K2Rb2BaSrC4O12 (R3m, no. 160), 300 K; ML-r2SCAN+U; frequency below which heat is carried (50%): 40 cm-1
Pd3MnGe2 (Cmmm, no. 65); ML-r2SCAN; states at the Fermi level: 0.38 per eV per atom
CsO3 (P21); ML-r2SCAN shifted to the HSE06 gap; direct absorption at 589 nm: 0 per μm
Ba3ScTiSiO8F (P4mm, no. 99); ML-HSE06; predicted least direct gap: 4.4 eV